Estimates, from a fitted model

Columns: ML-estimated band gap [eV]; ML-estimated volume per atom [Å³]; ML-estimated bulk modulus [gigapascals]; ML-estimated thermal conductivity [W/(m K)]; ML-estimated isotropic shear modulus [gigapascals]
Dy0.85Sn0.15Se is 0.93, 26.2, 61, 3.98, 34.5
Cs2Ga2SiS6 is 3.73, 28.0, 20.1, 0.93, 11.9
RbEr3As2S10 is 2.28, 24.4, 36.7, 0.93, 20.2
TeIn0.09Pb0.91 is 0.35, 33.1, 39.6, 1.30, 22.1
K4Cu3S17Bi9 is 0.73, 25.2, 39.5, 0.67, 20.3
Ca6FeSe3O16 is 3.07, 13.56, 82, 2.11, 33.2
Ge2STe4Y2 is 0.69, 27.7, 41.0, 0.73, 21.6
Bi1.6Sb0.4O3 is 2.75, 16.63, 52, 1.05, 28.0